Predictions of a model fitted to DFT for real and hypothetical materials:

AlHgAgRh [F4̄3m, no. 216] by ML-r²SCAN+rVV10 → shear modulus 22.3 GPa
ZrHfMgNa₂N₄ [P2/c, no. 13] by ML-r2SCAN → shear modulus 97 GPa
ScIr4Ga4 [P42/n] by ML-r2SCAN → shear modulus 51 GPa
Y2NC [R-3m] by ML-r2SCAN → shear modulus 83 GPa